Machine-learning estimates, not calculations

- monoclinic hafnium dioxide [P2_1/c], complex of a substitutional Li impurity at the Hf site and a substitutional Sn impurity at the Hf site: ML-estimated HSE06 hybrid DFT binding energy (positive if they attract) (Li_Hf(-1) + Sn_Hf(0) → Li_Hf–Sn_Hf(-1)) 0.27 eV